According to ML-r²SCAN+U, uvarovite garnet Ca3Cr2Si3O12 has a bulk modulus of 159 GPa. According to ML-r²SCAN with HSE06 band edges, interstitial F in Sr(AsF6)F in P-1 (in the growth that favours it most) (remark: further charges may be stable) has a formation energy with Fermi level in mid gap of 1.38 eV. At the ML-r2SCAN level, orthorhombic SrCaSiIrSe6 in No. 65 shows a formation energy of -1.11 eV/atom. At the ML-r²SCAN+rVV10 level, Cmcm ZrSi(111)/Pa-3 PdAs2(100) (remark: this method failed a lab check) shows a work of separation of 1.98 J/m². According to ML-HSE06, trigonal BaSrCaMgSi2O8 in No. 156 has an electronic permittivity of 3.04. At the ML-r²SCAN+rVV10 level, non-crystalline Sb56Se23Ge21 (remark: a learned potential made the glass) shows a formation energy of 0.04 eV/atom. At the ML-r2SCAN level, tetragonal YRuNi2 in No. 139 shows a formation energy of -0.09 eV/atom. At the ML-r²SCAN+rVV10 level, the rhombohedral Sc2YTe(10-14) surface in No. 166 shows a work function of 3.25 eV. According to ML-HSEsol, orthorhombic BeSiN2 in No. 29 has an electronic permittivity of 4.17. According to ML-r²SCAN+rVV10, Ca(111) deposited on CoSi2(111) (remark: this method failed a lab check) has a work of separation of 2.75 J/m². According to ML-HSE06, monoclinic LiBi4BC4 in No. 4 has a formation energy of 0.11 eV/atom. According to ML-r²SCAN and r²SCAN+rVV10, monoclinic AgVOF4 in No. 14 has a static dielectric constant of 7.6. At the ML-r²SCAN+rVV10 with HSE06 band edges level, I4/mcm Ba3TiS5(001) covered by Fm-3m Pt(100) (remark: this method failed a lab check) shows an electron barrier of 1.08 eV. At the ML-r2SCAN level, c-BN(001) with a ScB2 overlayer shows an interface energy of 3.06 J/m². According to ML-r²SCAN+rVV10, non-crystalline Al2O3-Ga2O3-Nb2O5-SiO2 (molar ratio 58.2:11.8:11.8:18.2) (remark: a learned potential made the glass) has a formation energy of -2.98 eV/atom. At the ML-r²SCAN+rVV10 with HSE06 band edges level, Cr(110) on CaMoO4(001) (scheelite structure) shows an electron barrier of 0.57 eV. At the ML-r2SCAN level, monoclinic SnGeIr2F10 in No. 8 shows a predicted band gap of 1.77 eV. According to ML-r2SCAN, TlCeHgO3 in P-62m has a formation energy of -2.01 eV/atom. At the ML-r²SCAN+rVV10 level, the (02-3) surface of CsAsSe2 in P-1 (from the bulk band edges) shows an ionization potential of 4.52 eV. At the ML-r²SCAN+rVV10 level, amorphous Hf47Zr45Al8 oxynitride with 50% N (remark: a learned potential made the glass) shows a density of 7.59 g/cm³. According to ML-r²SCAN with HSE06 band edges, Si(110) with a Ni2In3 overlayer (remark: this method failed a lab check) has an electron barrier of 0.56 eV. According to ML-r²SCAN+rVV10 with HSE06 band edges, C on O's site in La12Cd2SbN9O9 in P21/m (in the growth that favours it most) (remark: further charges may be stable) has a formation energy with Fermi level in mid gap of 4.55 eV. At the ML-r²SCAN with HSE06 band edges level, substitutional Sc on the La site (Sc_La) in cubic SrLa2O4 in No. 227 (remark: further charges may be stable) shows a transition level above valence band (+1/0) of 0.81 eV. At the ML-HSE06 level, non-crystalline Si0.93Sr0.07O1.24N0.46 (remark: a learned potential made the glass) shows a predicted gap with tail states of 4.53 eV. According to ML-r2SCAN, monoclinic K2NiSb10IrRh4 in No. 12 has a resistivity at 300 K of 78 μΩ cm. At the ML-r2SCAN level, Sc3Si5 on 4H-SiC(0001) shows an interface energy of 1.32 J/m². According to ML-r2SCAN, tetragonal AgAu2Ge2Si3P6 in No. 121 has a hole mass of 0.53 m_e. At the ML-r²SCAN+rVV10 level, P42/mnm IrO2(100)/Ibam SiSe2(110), lattice match 2 (remark: this method failed a lab check) shows a work of separation of 0.61 J/m². At the ML-r²SCAN+rVV10 with HSE06 band edges level, 1L-BiOI contacted by VN(100) (remark: this method failed a lab check) shows an electron barrier of -0.51 eV. According to ML-r2SCAN, CsN8 in Cmmm has a predicted band gap of 2.90 eV. According to ML-RPBE, the triclinic AgGaSnO2(10-1) surface in No. 1 has an adsorption energy of O by RPBE of 0.87 eV. According to ML-HSE06, substitutional F on the O site (F_O) in orthorhombic BaMgTe2O7 in No. 40 (remark: further charges may be stable) has a transition level above valence band (+1/0) of 2.73 eV.